Read every value below as a machine-learned estimate of what the stated method would give, not as a calculation or measurement. Some random noise has been added.

The surrogate HSE06 hybrid DFT result for the pair binding energy for neutral pair from neutral constituents (> 0 is attractive) of Pd_Si-C_Ge in zinc-blende Si0.5Ge0.5 (ordered mixed crystal) is 0.8 eV.
[surrogate HSE06 hybrid DFT] The pair binding energy (neutral defects, energy cost of separating the pair) for tellurium at a substitutional site next to the gold interstitial in germanium is 0.68 eV.
Using surrogate HSE06 hybrid DFT, we find that the interstitial trapping energy (energy before capture minus energy after, neutral charge states throughout) for one Ru atom in an interstitial position attached to a vacancy whose nearest neighbours include four B in diamond-cubic Ge (Fd-3m) is 4.0 eV.
In surrogate HSE06 hybrid DFT, the complex binding energy (neutral pair from neutral constituents, positive means attraction) associated with a Mn–O defect pair (Mn_{Ge}–O_{Ge}) in zinc-blende Si0.5Ge0.5 (ordered alloy phase) is 1.1 eV.
Evaluating the total complex binding energy (summed formation energies of the neutral constituents minus that of the neutral cluster) for a vacant site bordered by one C and one Te in substitutional positions in Si with surrogate HSE06 hybrid DFT gives about 3.6 eV.
Using surrogate HSE06 hybrid DFT, we find that the binding energy E$_{b}$ (neutral pair from neutral constituents, energy released on pairing) for a defect pair of a substitutional barium impurity and a substitutional copper impurity in elemental silicon is 1.79 eV.
If you need the binding energy (positive if they attract) (between neutral defects) for a pair made of C in an interstitial position and a Cu substitutional in α-germanium, surrogate HSE06 hybrid DFT gives 1.7 eV.
The surrogate HSE06 hybrid DFT result for the binding energy (positive if they attract) (between neutral defects) of Au on Ge's site next to Bi on Ge's site in diamond-cubic Ge (Fd-3m) is 1.4 eV.
With surrogate HSE06 hybrid DFT, the binding energy of the added interstitial for the Ti_i defect held at the vacancy-centred Sb2V cluster in diamond cubic Si (Fd-3m) (remark: all defects neutral) is 2.3 eV.
The surrogate HSE06 hybrid DFT result for the incremental interstitial binding energy of the complex formed when the Zr interstitial joins the dopant-decorated vacancy In3V in diamond cubic Si (Fd-3m, #227) (remark: all defects neutral) is about 1.7 eV.
Within the surrogate HSE06 hybrid DFT approximation, the full dissociation energy (cost of separating the cluster into a vacancy and individual dopants, all neutral) for a vacancy whose nearest neighbours include one Zn and one Bi in diamond cubic silicon takes the value 4.1 eV.
The table lists the surrogate HSE06 hybrid DFT sequential binding energy (energy with which the preformed neutral cluster holds one further neutral interstitial) for an interstitial Ti atom bound to a complex of one vacancy and four P on adjoining lattice sites in diamond cubic Si as 2.17 eV.
